# ML estimates for real and hypothetical materials (not calculations)

* Ba2CaTh3As6S24 in P42/mbc: ML-r²SCAN+rVV10 m_e* (∥ ab) 2.81 m₀
* LiAlBe2H8 in No. 147: ML-DFT (r2SCAN) m_e* (∥ ab) 0.66 m₀
* Sr4AsS2Cl in No. 139: ML-r²SCAN+rVV10 m_e* (∥ ab) 0.42 m₀
* K6SiN3O11 in No. 147: ML-DFT (r2SCAN) m_e* (∥ ab) 22.9 m₀
* PbHgAl2I8 in No. 148: ML-r²SCAN+rVV10 m_e* (∥ ab) 1.03 m₀
* rubidium tetrachlorogallate in No. 82: ML-r²SCAN+rVV10 m_e* (∥ ab) 0.59 m₀
* PdSc2TiO6 in R3: ML-r²SCAN+U m_e* (∥ ab) 10.7 m₀
* Rb2CdBr2Cl2 in No. 139: ML-r²SCAN+rVV10 m_e* (∥ ab) 0.43 m₀
* KGaCd2Br6 in No. 156: ML-r²SCAN+rVV10 m_e* (∥ ab) 0.44 m₀
* TlGa(BO3)2 in No. 148: ML-DFT (r2SCAN) m_e* (∥ ab) 0.50 m₀
* Cs2K2BeSb2 in No. 166: ML-r²SCAN+rVV10 m_e* (∥ ab) 0.287 m₀
* K2Pb3(CO3)3F2 in No. 194: ML-r²SCAN+rVV10 m_e* (∥ ab) 0.54 m₀
* RuSnGeO6 in P42nm: ML-r²SCAN+U m_e* (∥ ab) 5.0 m₀
* Gd2OF4 in No. 136: ML-DFT (r2SCAN) m_e* (∥ ab) 26.3 m₀
* ZrMo3Se8 in No. 187: ML-r²SCAN+rVV10 m_e* (∥ ab) 0.86 m₀
* NaLaMo2O8 in No. 82: ML-DFT (r2SCAN) m_e* (∥ ab) 1.83 m₀
* CsCa2Cl5 in I4/mcm: ML-r²SCAN+rVV10 m_e* (∥ ab) 0.71 m₀
* K2RaU2O7 in I4/mmm: ML-r²SCAN+U m_e* (∥ ab) 3.6 m₀
* Tl4Ir2OCl10 in No. 139: ML-r²SCAN+rVV10 m_e* (∥ ab) 5.2 m₀
* Rb2NiMo2O8 in No. 166: ML-DFT (r2SCAN) m_e* (∥ ab) 7.1 m₀
* Ca3NiCl8 in No. 139: ML-r²SCAN+rVV10 m_e* (∥ ab) 7.1 m₀
* Tl6TeSe6 in R-3: ML-DFT (r2SCAN) m_e* (∥ ab) 0.46 m₀
* Cd3MnFe8O16 in No. 178: ML-r²SCAN+U m_e* (∥ ab) 3.2 m₀
* chromium dinitride in No. 194: ML-DFT (r2SCAN) m_e* (∥ ab) 1.38 m₀
* LiPaBi2S6 in No. 146: ML-r²SCAN+rVV10 m_e* (∥ ab) 16.9 m₀
* scandium oxyiodide in No. 129: ML-r²SCAN+rVV10 m_e* (∥ ab) 2.18 m₀
* YRuF6 in P-4m2: ML-DFT (r2SCAN) m_e* (∥ ab) 15.8 m₀
* MgAlInSe3S in No. 122: ML-r²SCAN+rVV10 m_e* (∥ ab) 0.233 m₀
* BaCd7O8 in No. 156: ML-DFT (r2SCAN) m_e* (∥ ab) 0.146 m₀
* NaSr3TaO6 in No. 167: ML-DFT (r2SCAN) m_e* (∥ ab) 1.60 m₀
* CaNiO3 in No. 186: ML-r²SCAN+U m_e* (∥ ab) 3.8 m₀
* ordered CdTe0.5S0.5 in No. 156: ML-r²SCAN+rVV10 m_e* (∥ ab) 0.131 m₀